Estimates only: a machine-learned model predicted what each named method would give, and no value below is a calculation or measurement. Some random noise has been added.

Note that the surrogate HSE06 hybrid DFT binding energy (positive if they attract) (between neutral defects) for substitutional Br on the S site complexed with the vanadium interstitial in zinc-blende ZnS (F$\bar{4}$3m, No. 216) is 0.5 eV.
Within surrogate HSE06 hybrid DFT, the association energy (neutral defects, > 0 is attractive) for Ba on C's site next to Ge on C's site in C (Fd-3m) comes to -0.49 eV.
At the surrogate HSE06 hybrid DFT level, the binding energy (positive if they attract) (between neutral defects) for a Bi substitutional on Ga adjacent to a Zr substitutional on Ga (Bi$_{Ga}$–Zr$_{Ga}$) in 3C-gallium phosphide is about 0.94 eV.
For the binding energy (positive if they attract) (between neutral defects) of the (Ga_Hf + Si_Hf) complex in ordered Hf0.5Zr0.5O2 (Pc, chemically ordered alloy), surrogate HSE06 hybrid DFT yields 0.9 eV.
For the binding energy (positive if they attract) (between neutral defects) of the Nb_{i}–H_{O} center in monoclinic HfO2, surrogate HSE06 hybrid DFT yields 1.91 eV.
Here the E_bind (neutral defects, isolated defects minus complex) for N on F's site next to interstitial Ag in CaF2 (Fm-3m) is given by surrogate HSE06 hybrid DFT as 5.1 eV.
The predicted pair binding energy (energy cost of separating the pair) for neutral defects for an Ag interstitial defect next to a substitutional P impurity at the N site in beta-Si3N4, using surrogate HSE06 hybrid DFT, is 0.6 eV.
For the Cr<sub>i</sub>-W<sub>Sr</sub> complex in tetragonal SrTiO<sub>3</sub>, we find the surrogate HSE06 hybrid DFT binding energy (positive if they attract) (between neutral defects) to be 3.8 eV.
Method: surrogate HSE06 hybrid DFT; property: binding energy (positive if they attract) (between neutral defects); structure: the H-N pair (H_{O}–N_{i}) in rocksalt magnesium oxide; value: 5.5 eV.
This section concerns Co replacing Ti next to a vanadium interstitial defect in antiferrodistortive strontium titanate, whose binding energy (positive means attraction) for neutral defects in surrogate HSE06 hybrid DFT is about 4.69 eV.
Checked the surrogate HSE06 hybrid DFT binding energy (positive if they attract) (between neutral defects) for a molybdenum interstitial defect next to an oxygen monovacancy in quartz-type germanium(IV) oxide and got 2.3 eV.
For reference, the surrogate HSE06 hybrid DFT binding energy (positive if they attract) (between neutral defects) for the complex formed by a molybdenum vacancy defect and aluminum at an interstitial site (Vac_{Mo}–Alᵢ) in 2H-molybdenum disulphide is 4.42 eV.
The surrogate HSE06 hybrid DFT binding energy (positive if they attract) (between neutral defects) for a vacancy of Sc next to interstitial Mn in cubic Sc2O3 (Ia-3) is about 8.6 eV.
Turning to cobalt on a lattice site complexed with zirconium on a lattice site (Co_C–Zr_C) in diamond (C), the surrogate HSE06 hybrid DFT binding energy (positive if they attract) (between neutral defects) amounts to about 2.11 eV.
